Formula	Space group	Theory	Remark	Result
ScPd6Al5	Immm	ML-r²SCAN	-	solar absorptance of an opaque sample 35.2 %
film of I4_1/a BaMoO4(112) on I4_1/amd TiO2(112)	-	ML-r²SCAN+rVV10 with HSE06 band edges	-	CBO (BaMoO4 relative to TiO2) 1.05 eV
tetragonal Rh2Ti2Ca	I4/mmm	ML-r²SCAN	-	electronic DOS at the Fermi energy 0.79 per eV per atom
rhombohedral Rh16Pd5Mg2Y7	R3m	ML-r²SCAN	probably metallic, and in good metals electrons carry most of the heat	κ_ph,min 0.86 W/(m·K)